Within ML-DFT-r2SCAN, iridium diselenide (IrSe$_2$) (Pnma, no. 62) is found to have an electronic dielectric constant of 17.7. zinc hexafluorogermanate (ZnGeF$_6$) (P$\bar{3}$1c, no. 163) was studied in ML-DFT-r2SCAN, where its total (electronic + ionic) dielectric constant equals 5.96. A dilute La solute in Ti (Im-3m) was studied in ML-DFT-r2SCAN, where its solution energy relative to the elemental solute equals 1.64 eV. Within ML-r2SCAN+rVV10, MoGe$_3$Te$_5$ (P2$_1$/m, no. 11) is found to have an estimated band gap E$_g$ of 0.00 eV. Within ML-DFT-HSE06, Fe3NiAgF15 (Cm) is found to have an estimated band gap E$_g$ of 1.67 eV. Within ML-DFT-r2SCAN, CaIrIn$_2$ (Cmcm, no. 63) is found to have a plasma frequency of 4.45 eV. a (100)-oriented BiCuTe surface (P2$_1$3, no. 198) was studied in an ML model of the study of adsorption in HSE06 (starting from r2SCAN's structures), where its COOH adsorption energy (HSE06) equals -0.13 eV. Within ML-DFT-r2SCAN, a (11$\bar{2}$0)-oriented LaYbYHfSe$_6$ surface (R3, no. 146) is found to have a specific surface energy of 0.64 J/m2. Within ML-DFT-r2SCAN, Sn in the Mo matrix (T = 600 K) is found to have a Gibbs energy of GB segregation of -0.92 eV. RuIr$_3$Cu$_2$B$_3$ (Amm2, no. 38) was studied in ML-DFT-r2SCAN, where its rigidity modulus equals 112 GPa. Within ML-DFT-r2SCAN, the neutral S vacancy (VS) in Bi$_3$TaS$_7$ (P$\bar{1}$, no. 2) (at the S-rich extreme) is found to have a formation energy of 1.18 eV. Within ML-r2SCAN+rVV10 with HSE06 band edges, protactinium nitride (110) (Fm$\bar{3}$m)/alumina (100) (C2/m) (remark: this method failed a lab check) is found to have a barrier height Φ$_{Bn}$ of 1.36 eV.